# Surrogate-model predictions

Calculations on AcAl₄Ca₂InLa₄Zn₃ [P1] with ML-r2SCAN yield a predicted band gap of 0.00 eV.